Formula & Space group & Functional & Remark & Result \\
\hline
trinickel tetraselenide & C2/m & ML-r²SCAN & - & volume scaling exponent of the magnetic moment 2.8 \\
TiVS$_{3}$ & P2$_{1}$/m & ML-r²SCAN & probably metallic, and in good metals electrons carry most of the heat & minimum lattice thermal conductivity 1.1 W m⁻¹ K⁻¹ \\
Sr3MgY3Te8 & R-3m & ML-r2SCAN+rVV10 & - & minimum principal-axis bare plasma energy ħω_p,min 2.2 eV \\
CoAu$_{2}$F$_{8}$ & Fdd2 & ML-r2SCAN+U & - & atomic volume 14 Å^3/atom \\